RuZr<sub>6</sub>N<sub>4</sub> [Cmcm] by ML-r2SCAN meta-GGA -> ΔE<sub>f</sub> -1.6 eV atom⁻¹
Hf<sub>2</sub>Na<sub>5</sub>F<sub>13</sub> [C2/m] by ML-r2SCAN meta-GGA -> electronic dielectric constant 2.0
WAg<sub>2</sub>O<sub>4</sub> [Fd-3m] by ML-r2SCAN meta-GGA -> G 11 GPa
Co<sub>5</sub>Zn<sub>10</sub>O<sub>12</sub> [P6/mmm] by ML-r2SCAN meta-GGA -> G 41 GPa
(301)-oriented FeMo<sub>2</sub> surface [Pnma] by ML-r2SCAN meta-GGA -> workfunction 4.4 eV
Ba<sub>3</sub>AsP<sub>2</sub> [P-62m] by ML-r2SCAN+rVV10 -> isotropic average of the lattice thermal conductivity tensor at 300 K without isotopic disorder (phonon Boltzmann equation, r2SCAN meta-GGA) 2.5 W/m-K
calcium samarium iron sulfide CaSm2FeS5 [I4/mcm], neutral vacant S site, at the S-rich extreme by ML-r2SCAN+rVV10 -> E<sub>f</sub> 2.6 eV
hexagonal TaB<sub>2</sub>(0001)/tetragonal GeO<sub>2</sub>(110) Schottky contact by ML-r2SCAN+rVV10 with HSE06 band edges (remark: this method failed a lab check) -> Schottky barrier height for electrons 0.3 eV